# Machine-learning estimates

ML-r2SCAN+rVV10 run on Cu3Au(111) on top of ZnF2(110) (remark: this method failed a lab check) finished: ideal work of separation (W_sep) = 0.67 J m-2